gallium arsenide/indium arsenide heterostructure, pseudomorphic on GaAs(001) by ML-HSE06 + SOC -> estimated first layer's gap 1.28 eV